formula & space group & theory & C11 [GPa] \\
\hline
Zn2HfF8 & C2/m, #12 & ML-r2SCAN meta-GGA & 121 \\